Values estimated by a neural network for materials that may not exist:

When LaNb7Ta8N16 (132) (P-1) is calculated with ML-r²SCAN, the surface energy γ is 1.5 J/m^2.